README: all listed values are machine-learned estimates of what the stated method would give and should not be cited as calculations or measurements. Some random noise has been added.

Checked the estimated r2SCAN+rVV10 interfacial work of separation for the Cu (001)/V2C (111) (ζ-Fe2N structure) interface with 3/4 ML of fluorine (remark: this method has passed no lab check, and failed one on pairs that react) and got 0.8 J m⁻².
The predicted work of separation (relaxed, with the impurity staying on whichever surface gives the lower energy) for ReB2 (11-20) (rhenium diboride structure) covered first with 9.8e14 atoms/cm² of zirconium and then with Sn (100) (remark: this method has passed no lab check, and failed one on pairs that react), using estimated r2SCAN+rVV10, is 3.3 J m⁻².
The short answer is that the estimated r2SCAN+rVV10 separation energy per unit area (after relaxation, impurity kept on the side that minimizes the energy) for Au (001) on TiSi (110) (FeB structure) with a sheet density of 9.9e14 sulfur atoms per cm² between them (remark: this method has passed no lab check, and failed one on pairs that react) is 0.6 J m⁻².
Applied to HfO2 (-111) (baddeleyite structure) coated with In (101), with chlorine at an areal density of 6.9 nm^-2 at the boundary (remark: this method failed a lab check: a work of adhesion's change between two substrates), estimated r2SCAN+rVV10 gives the relaxed work of separation (cost per unit area of detaching the film, with the impurity on the more favourable face) as about 0.9 J m⁻².
In the case of a film of CoAl (110) on TaN (11-20) (ε-TaN structure) with manganese at a dose of 6.4e14 cm^-2 at the interface (remark: this method has passed no lab check, and failed one on pairs that react), the relaxed work of separation (impurity left on the energetically preferred surface) from estimated r2SCAN+rVV10 is 2.77 J m⁻².
